Read every value below as a machine-learned estimate of what the stated method would give, not as a calculation or measurement. Some random noise has been added.

ML-predicted DFT-HSE06 predicts the binding energy (positive if they attract) (between neutral defects) for the Se_O–Ag_i pair in indium gallium zinc oxide (P2/m, no. 10, an ordered alloy) to be 0.1 eV.
Q: What is the ML-predicted DFT-HSE06 binding energy (positive if they attract) (between neutral defects) for S_O–Ti_i in cuprite cuprous oxide? A: -0.1 eV.
The ML-predicted DFT-HSE06 binding energy (positive if they attract) (between neutral defects) for a P-on-Se substitution complexed with interstitial Ti in 2H-WSe2 (#194) is 2.38 eV.
The short answer is that the ML-predicted DFT-HSE06 pair binding energy (neutral defects, positive if bound) for a palladium–sodium defect pair (Pd_Zn–Na_i) in wurtzite ZnO is about 1.99 eV.
We report the ML-predicted DFT-HSE06 binding energy Eb (positive means attraction) for neutral pair from neutral constituents for the (Ca_Ce + Clᵢ) complex in ceria (cerium(IV) oxide) as about 0.6 eV.
With ML-predicted DFT-HSE06, the pair binding energy for neutral pair from neutral constituents (energy cost of separating the pair) for a nearest-neighbor Au_i–Ni_La pair in hexagonal lanthana (P-3m1) is 2.3 eV.
For a system consisting of the silver interstitial paired with substitutional vanadium in carbon (C) (Fd-3m), the ML-predicted DFT-HSE06 pairing energy for neutral defects (> 0 is attractive) is 5.7 eV.
We report the ML-predicted DFT-HSE06 binding energy E$_b$ (neutral pair from neutral constituents, positive means attraction) for a defect pair of an interstitial nitrogen atom and phosphorus incorporated on the carbon sublattice (N$_\text{i}$–P$_\text{C}$) in zinc-blende SiC as 2.09 eV.
Next is the P_C–Cl_i pair in 3C-carborundum (F-43m, No. 216), where ML-predicted DFT-HSE06 puts the binding energy (neutral defects, positive if bound) at about 2.04 eV.
Evaluating the binding energy (positive if they attract) (between neutral defects) for the Bi(O)–As(O) complex in ZnO (zinc(II) oxide) with ML-predicted DFT-HSE06 gives 1.2 eV.
The complex binding energy (sum of the two neutral formation energies minus that of the neutral pair) that ML-predicted DFT-HSE06 assigns to a pair of adjacent defects in single-layer molybdenum disulfide comprising an added Sc atom on top of the layer and an adsorbed B atom is 3.7 eV.
For a bismuth–carbon defect pair (Bi_As–C_In) in CuAu-I ordered In0.5Ga0.5As (ordered mixed crystal), the ML-predicted DFT-HSE06 binding energy Eb for neutral pair from neutral constituents (positive means attraction) is 0.8 eV.
